{"formula": "Sn(101)/phosphorene monolayer junction", "xc": "ML-r2SCAN+rVV10", "unrelaxed W_sep [J/m2]": 0.45}